According to ML-r2SCAN+rVV10, Fr₃Rb₁₅Br₁₄Cl₄ (Immm) has an energy separation ΔE to the next valence band of 0.00 eV. At the ML-r2SCAN+rVV10 shifted to the HSE06 gap level, C₈H₁₆N₆S₂ (C2/c) shows an E_onset (direct absorption, α = 1/μm) of 4.5 eV. According to ML-r2SCAN+U, a neutral vacancy on the Y sublattice in YTi₄O₈ (P1̄) (at the Y-rich extreme) has a Δμ_tot of 0.3 μ_B. According to ML-r2SCAN+SOC, Na₃Sn₂ClF₆ (Fmm2) has a r²SCAN energy gap with spin-orbit interaction of 3.4 eV. According to ML-r2SCAN with HSE06 band edges, Al incorporated on the La sublattice in BaLa₂O₄ (Fd3̄m) (under the most favorable growth conditions for the defect) (remark: further charges may be stable) has a defect formation energy ΔHD,q (q = -1, EF = EV) of 6.8 eV. According to ML-r2SCAN meta-GGA, Ir₁₆AgAl₄₇ (I4/mmm) has an atomic volume of 15 Å³ per atom. At the ML-r2SCAN+rVV10 level, RuAl(110) on Ga2O3(010) (β-gallia structure) (remark: this method failed a lab check) shows a contact angle of 98 degrees. According to ML-HSE06 hybrid DFT, MgAl₂F₈ (I4₁/acd) has a normal-incidence reflectivity from ε∞ of 0.025.